Values estimated by a neural network for known or invented materials (not simulated directly).

We ran ML-r²SCAN+rVV10 on SrZn2As2(10-11) on a Mg3Sb2(10-11) substrate (remark: this method failed a lab check) and found that its ideal work of separation (W_sep) is 0.76 J m-2.
When Fm-3m Au(111) on F-43m ZnTe(110), fit 2 is calculated with ML-r²SCAN+rVV10 (remark: this method failed a lab check), the ideal work of separation (W_sep) is 0.84 J m-2.
When PtS(112) on a Nb2O5(111) substrate is calculated with ML-r²SCAN+rVV10 (remark: this method failed a lab check), the ideal work of separation (W_sep) is 0.86 J m-2.
We ran ML-r²SCAN+rVV10 on AlP(110) on a BeSe(100) substrate (remark: this method failed a lab check) and found that its ideal work of separation (W_sep) is 0.82 J m-2.
When NiAl(110) on a BaNb4O6(001) substrate is calculated with ML-r²SCAN+rVV10 (remark: this method failed a lab check), the ideal work of separation (W_sep) is 1.34 J m-2.
When hexagonal C(0001) on a TlI(010) substrate is calculated with ML-r²SCAN+rVV10 (remark: this method failed a lab check), the ideal work of separation (W_sep) is 0.28 J m-2.
We ran ML-r²SCAN+rVV10 on CaNb2O4(100) on a MgF2(100) substrate (remark: this method failed a lab check) and found that its ideal work of separation (W_sep) is 0.71 J m-2.
We ran ML-r²SCAN+rVV10 on CaMgC2O6(10-14) on a Ba3P14(10-1) substrate (remark: this method failed a lab check) and found that its ideal work of separation (W_sep) is 0.36 J m-2.